Approximate values from a learned model for possibly hypothetical materials:

ML-r2SCAN+rVV10 run on UCuCsS3 (Cmcm, no. 63), at 300 kelvin finished: phonon thermal conductivity = 2.77 W/(m·K)
ML-hybrid DFT (HSE06) run on In4GeS7 (P1, no. 1) finished: predicted direct band gap = 2.45 eV